Task: estimate the ML-r²SCANh result for Ba3Nb2O8 (space group R-3m).
Answer: high-frequency relative permittivity 3.4

Task: estimate the ML-r²SCAN+rVV10 and HSE06 result for Cs2AcOCl5 (space group Cmcm).
Answer: high-frequency relative permittivity 2.6